These calculated values have been blurred a little, so none is exact

## zinc-blende BN, diffusion of interstitial Au, -1 charge state
approximate DFT-HSE06 results
migration barrier (in all three dimensions): 5.9 eV